Surrogate-model predictions

1. monoclinic ZrTe<sub>3</sub>(001) on top of cubic TiIr<sub>3</sub>(100): estimated r2SCAN+rVV10 W<sub>sep</sub> 2.32 J m⁻²
2. orthorhombic Cu<sub>2</sub>GeTe<sub>3</sub>(010) on top of orthorhombic GeS(001): estimated r2SCAN+rVV10 (remark: this method failed a lab check: work of separation) W<sub>sep</sub> 0.32 J m⁻²
3. P6422 TaSi2(0001) on P-6m2 GaSe(0001): estimated r2SCAN+rVV10 (remark: this method failed a lab check: work of separation) W<sub>sep</sub> 0.56 J m⁻²
4. Fm-3m Co2FeAl(111) on P42/mmc PtS(101): estimated r2SCAN+rVV10 (remark: this method failed a lab check: work of separation) W<sub>sep</sub> 2.81 J m⁻²
5. AlB2-type YSi<sub>2</sub>(11-20) on top of tetragonal WSi<sub>2</sub>(110): estimated r2SCAN+rVV10 W<sub>sep</sub> 2.6 J m⁻²
6. Pbcn W2C(010) on P6/mmm AlB2(0001): estimated r2SCAN+rVV10 W<sub>sep</sub> 4.34 J m⁻²
7. C15 YNi<sub>2</sub>(110) on top of monoclinic TaAs<sub>2</sub>(20-1): estimated r2SCAN+rVV10 W<sub>sep</sub> 3.19 J m⁻²
8. Fm-3m Co(111) on Fm-3m NiSi2(111): estimated r2SCAN+rVV10 W<sub>sep</sub> 3.47 J m⁻²
9. film of Ni(111) on B-terminated ScB<sub>2</sub>(0001) (aluminium diboride type): estimated r2SCAN+rVV10 (remark: this method has passed no lab check, and failed one on pairs that react) W<sub>sep</sub> 5.41 J m⁻²
10. tetragonal MnIr(101) on top of MAX-phase Ti<sub>2</sub>AlN(0001): estimated r2SCAN+rVV10 W<sub>sep</sub> 4.93 J m⁻²
11. hexagonal ZnS(10-10) [4H polytype] on top of zircon-type CaCrO<sub>4</sub>(100): estimated r2SCAN+rVV10 W<sub>sep</sub> 0.57 J m⁻²
12. film of RuAl(110) on Ni<sub>2</sub>B(101) (CuAl2 type): estimated r2SCAN+rVV10 (remark: this method has passed no lab check, and failed one on pairs that react) W<sub>sep</sub> 4.42 J m⁻²